crystal, theory, remark, work of separation [J m⁻²]
film of Na2O(110) on Cu2CdSiTe4(001), ML-r2SCAN+rVV10, this method failed a lab check, 0.78
film of Pa(110) on NiTiO3(0001), ML-r2SCAN+rVV10, this method failed a lab check, 2.79
film of BeO(11-20) on GdVO4(110), ML-r2SCAN+rVV10, this method failed a lab check, 0.98
film of Nb4N5(100) on MgSe(100), ML-r2SCAN+rVV10, this method failed a lab check, 0.94
film of OsAl2(101) on TiCoSb(110), ML-r2SCAN+rVV10, this method failed a lab check, 3.09
film of Bi2Ti4O11(201) on BaSnO3(110), ML-r2SCAN+rVV10, this method failed a lab check, 1.52
film of NiS(11-20) on SiO2(110) [I-42d], ML-r2SCAN+rVV10, this method failed a lab check, 1.06
"film of HoAs(100) on RbI(110), coincidence cell 3", ML-r2SCAN+rVV10, this method failed a lab check, 0.37